Surrogate-model predictions for known or invented materials

Q: What does ML-r2SCAN give for Zn4PdZr5 [P4/mmm]?
A: The plasma frequency is 2.45 eV.

Task: estimate the ML-r2SCAN result for V4Rh5 [I4/mmm].
Answer: plasma frequency 2.93 eV

Task: estimate the ML-r²SCAN+rVV10 result for LiTe3 [Im-3m].
Answer: plasma frequency 7.33 eV

Q: What does ML-r2SCAN give for ZnFeMn [I4mm]?
A: The plasma frequency is 5.77 eV.